Estimated by a model fitted to DFT

[ML-r2SCAN+rVV10] WC-type MoP (0001) on a rhombohedral BaTiO3 (11-20) substrate (remark: this method failed a lab check: work of separation): work of separation = 1.86 J/m²
[ML-r2SCAN+rVV10] Pm-3m HfIr3(111) on P-3m1 MgO2H2(0001) (remark: this method failed a lab check: work of separation): work of separation = 0.86 J/m²
[ML-r2SCAN+rVV10] orthorhombic NiSi (001) on a tetragonal Zr3GeO8 (001) substrate (remark: this method failed a lab check: work of separation): work of separation = 1.99 J/m²
[ML-r2SCAN+rVV10] orthorhombic Ru2Si (001) on a wurtz-stannite Cu2HgSiSe4 (010) substrate (remark: this method failed a lab check: work of separation): work of separation = 1.54 J/m²
[ML-r2SCAN+rVV10] cubic Ca (110) on a hexagonal ZnO (11-20) substrate (remark: this method failed a lab check: work of separation): work of separation = 1.97 J/m²
[ML-r2SCAN+rVV10] tetragonal CdSiAs2 (101) on a cubic GaSb (100) substrate: work of separation = 0.77 J/m²
[ML-r2SCAN+rVV10] cubic LuNiSb (110) on a monoclinic BaBiO3 (010) substrate: work of separation = 3.01 J/m²
[ML-r2SCAN+rVV10] Cu (001) bonded to ZrO2 (110) (polar orthorhombic hafnia type) (remark: this method failed a lab check: a work of adhesion's change between two substrates): work of separation = 1.45 J/m²
[ML-r2SCAN+rVV10] cubic PtAl (100) on a tetragonal HfSiS (001) substrate: work of separation = 1.16 J/m²
[ML-r2SCAN+rVV10] R-3 BaSnF6(11-20) on P-3m1 MgBr2(0001): work of separation = 0.19 J/m²
[ML-r2SCAN+rVV10] P63/mmc Ti2AlN(0001) on Fm-3m BaTe(100) (remark: this method failed a lab check: work of separation): work of separation = 1.39 J/m²
[ML-r2SCAN+rVV10] R-3m KLaTe2(10-14) on Fm-3m NaBr(100): work of separation = 0.25 J/m²
[ML-r2SCAN+rVV10] fcc Au (100) on an orthorhombic BaCu2Se2 (100) substrate (remark: this method failed a lab check: work of separation): work of separation = 1.73 J/m²
[ML-r2SCAN+rVV10] stannite Ag2ZnSnS4 (001) on a cubic SrTiO3 (100) substrate: work of separation = 0.84 J/m²
[ML-r2SCAN+rVV10] trigonal GaPO4 (10-12) on a cubic ErAuSn (110) substrate: work of separation = 2.15 J/m²
[ML-r2SCAN+rVV10] F-43m TmNiSb(110) on P21/m Bi2In4S9(001): work of separation = 1.58 J/m²
[ML-r2SCAN+rVV10] P6/mmm YbSi2(11-20) on Pm-3m PdCu3(100): work of separation = 2.9 J/m²
[ML-r2SCAN+rVV10] cubic TlBr (110) on a trigonal BaMg2P2 (0001) substrate: work of separation = 0.64 J/m²
[ML-r2SCAN+rVV10] Fddd TiGe2(111) on Im-3m Mo(110): work of separation = 3.55 J/m²
[ML-r2SCAN+rVV10] tetragonal TaP (001) on an α-Pt2Si (100) substrate: work of separation = 4.4 J/m²
[ML-r2SCAN+rVV10] P4/mbm V3B2(100) on Cmcm NiB(110): work of separation = 5.99 J/m²
[ML-r2SCAN+rVV10] hexagonal Ru (10-11) on a tetragonal MoSi2 (101) substrate: work of separation = 5.07 J/m²
[ML-r2SCAN+rVV10] C15 PrMg2 (100) on a bcc W (100) substrate: work of separation = 3.53 J/m²
[ML-r2SCAN+rVV10] Hf (0001) bonded to Al-terminated 211 MAX-structured Ti2AlN (0001) (remark: this method has passed no lab check, and failed one on pairs that react): work of separation = 3.61 J/m²
[ML-r2SCAN+rVV10] I-4 Cu2ZnSnS4(100) on Cmc21 Rb2S3(010): work of separation = 0.41 J/m²
[ML-r2SCAN+rVV10] orthorhombic Ca2Ge (001) on an orthorhombic InPO4 (010) substrate: work of separation = 1.89 J/m²
[ML-r2SCAN+rVV10] cubic ZrN (100) on a CrB-type NiB (111) substrate: work of separation = 2.55 J/m²
[ML-r2SCAN+rVV10] L10 MnPt (110) on an orthorhombic Ag2BaSnSe4 (010) substrate (remark: this method failed a lab check: work of separation): work of separation = 1.6 J/m²
[ML-r2SCAN+rVV10] I41/amd Mo2N(101) on Fm-3m YH2(110): work of separation = 2.64 J/m²
[ML-r2SCAN+rVV10] P42/n Nb3Si(100) on Fd-3m MgSc2S4(100) (remark: this method failed a lab check: work of separation): work of separation = 1.96 J/m²
[ML-r2SCAN+rVV10] cubic KZnF3 (110) on a rhombohedral BaGeF6 (01-12) substrate: work of separation = 1.02 J/m²
[ML-r2SCAN+rVV10] orthorhombic PtGe2 (010) on a monoclinic ZrTe3 (001) substrate: work of separation = 0.83 J/m²